# A fitted model's guesses for possibly hypothetical materials (not first-principles results)

Compound  Functional  Remark  n-type barrier height [eV]
Ta2Co/4H-SiC (000-1)  ML-r2SCAN with HSE06 band edges  this method failed a lab check  1.45
ZrNi/InAlAs2 (110)  ML-r2SCAN with HSE06 band edges  this method failed a lab check  0.39
SnP3/c-BN (110)  ML-r2SCAN with HSE06 band edges  this method failed a lab check  2.66
Nb3Au2/InP (100)  ML-r2SCAN with HSE06 band edges  this method failed a lab check  0.37
YSn3/InAs (110)  ML-r2SCAN with HSE06 band edges  this method failed a lab check  -0.55
HfRh3/Si (100), with interfacial H  ML-r2SCAN with HSE06 band edges  this method failed a lab check  0.57
LaPt5/H-terminated diamond (100)  ML-r2SCAN with HSE06 band edges  this method failed a lab check  4.17
WIr3/Si (110), with interfacial In  ML-r2SCAN with HSE06 band edges  this method failed a lab check  0.61
Ta2B/InP (100)  ML-r2SCAN with HSE06 band edges  this method failed a lab check  0.37
YPt3 on ZnO(000-1)  ML-r2SCAN with HSE06 band edges  this method failed a lab check  0.05
BeCo on Si(110), with segregated P  ML-r2SCAN with HSE06 band edges  this method failed a lab check  0.41
Ni3Sn4/BeTe (001)  ML-r2SCAN with HSE06 band edges  this method failed a lab check  1.82
ScCu/AlN (0001)  ML-r2SCAN with HSE06 band edges  this method failed a lab check  2.96
MgY/4H-SiC (0001)  ML-r2SCAN with HSE06 band edges  this method failed a lab check  1.12
LaTe/AlGaN2 (0001)  ML-r2SCAN with HSE06 band edges  this method failed a lab check  0.47
ScNi2Ga on AlP(110)  ML-r2SCAN with HSE06 band edges  this method failed a lab check  0.48
NiSi/3C-SiC (100)  ML-r2SCAN with HSE06 band edges  this method failed a lab check  0.53
CoSn2/InAs (100)  ML-r2SCAN with HSE06 band edges  this method failed a lab check  -0.37
ScPt3 on InGaP2(110)  ML-r2SCAN with HSE06 band edges  this method failed a lab check  0.79
Ni2In/SiGe (110)  ML-r2SCAN with HSE06 band edges  this method failed a lab check  0.70
MgGa2/β-Ga2O3 (100)  ML-r2SCAN with HSE06 band edges  this method failed a lab check  0.08
ScH2/N-terminated diamond (100)  ML-r2SCAN with HSE06 band edges  this method failed a lab check  3.48
TiN/4H-SiC (000-1)  ML-r2SCAN with HSE06 band edges  this method failed a lab check  0.93
HfIr3 on GaP(001)  ML-r2SCAN with HSE06 band edges  this method failed a lab check  1.03
TiRh3/BeTe (110)  ML-r2SCAN with HSE06 band edges  this method failed a lab check  1.79
Zr3Si2 on AlN(10-10)  ML-r2SCAN with HSE06 band edges  this method failed a lab check  2.40
NbB on ZnS(001)  ML-r2SCAN with HSE06 band edges  this method failed a lab check  1.12
Ni3Ge/c-BN (001)  ML-r2SCAN with HSE06 band edges  this method failed a lab check  3.47
MoAl5/Si (100)  ML-r2SCAN with HSE06 band edges  this method failed a lab check  0.46
ZrNi2Ga on InAlAs2(001)  ML-r2SCAN with HSE06 band edges  this method failed a lab check  0.38
ZrRuSi/Ge (100)  ML-r2SCAN with HSE06 band edges  this method failed a lab check  0.46
TiGa3 on 3C-SiC(110)  ML-r2SCAN with HSE06 band edges  this method failed a lab check  0.53